amorphous Sb₀.₅₆Se₀.₄₄ by ML-r2SCAN+D3 (remark: a learned potential made the glass) -> formation energy per atom -0.11 eV atom⁻¹
cubic SrCl₂(111)/monoclinic Cu₂GeSe₃(010) stack by ML-r2SCAN+rVV10 with HSE06 band edges -> VBO (SrCl₂ relative to Cu₂GeSe₃) -3.22 eV